Task: estimate the ML-r2SCAN+rVV10 result for the Pt(111)–N-terminated MoN(11−20) interface (remark: this method failed a lab check).
Answer: work of separation (WoS) 1.96 J m-2

Task: estimate the ML-r2SCAN+rVV10 result for the CoAl(110)–ZnO(11−20) interface (remark: this method failed a lab check).
Answer: work of separation (WoS) 1.75 J m-2

Task: estimate the ML-r2SCAN+rVV10 result for La(001) on GaN(11−20) (wurtzite structure) (remark: this method failed a lab check).
Answer: work of separation (WoS) 2.50 J m-2

Q: What does ML-r2SCAN+rVV10 give for the TiAl(101)–MoSi-terminated Mo3Si(001) interface (remark: this method failed a lab check)?
A: The work of separation (WoS) is 3.86 J m-2.